Predictions of a model fitted to DFT.

ML-DFT-r2SCAN predicts that TeP3W4Se in Cmmm, #65 has a vibrational free energy at 200 K of 22.5 meV atom⁻¹.
ML-r2SCAN+rVV10 predicts that Sb2PoSe2 in R3m, #160 has a vibrational free energy at 200 K of -24.6 meV atom⁻¹.